Estimated by a model fitted to DFT

We ran ML-predicted r²SCAN+rVV10 on CuPd(110) on LaInO3(100) (orthorhombic perovskite structure) (remark: this method failed a lab check: a work of adhesion's change between two substrates) and found that its separation work is 1.49 J/m2.
When cubic GaSb(111)A on cubic PbS(111) is calculated with ML-predicted r²SCAN+rVV10, the ideal work of separation (W$_{sep}$) is 0.48 J/m2.